Properties predicted by machine learning for materials that may not exist (not simulated directly).

According to ML-r²SCAN, ZrV2Se4 in Cm has an estimated band gap of 0.47 eV.

According to ML-r2SCAN+rVV10, La6P2NSe3 in C2/m, No. 12 has an estimated band gap of 0.00 eV.